Machine-learning estimates, not calculations

With ML-HSE06, we obtain for Sr replacing an Al atom paired with Y in place of one Al atom in α-Al2O3 a binding energy (positive if they attract) (Fermi level at the valence band's top) of -0.03 eV.

Calculations on zinc replacing a silicon atom next to a manganese atom at an interstitial site in silicon with estimated HSE06 yield a pair binding energy at total charge -1 of 1.5 eV.